Room-temperature ML-estimated band gap energy of Ag2Na2S4Ti: 1.95 eV
Eu2FeO4? ML-estimated polycrystalline bulk modulus is 248 gigapascals.